crystal  theory  remark  Young's modulus [GPa]
amorphous Ta2O5-ZrO2-TeO2 (molar ratio 58.7:22.2:19)  ML-r²SCAN+rVV10  a learned potential made the glass  90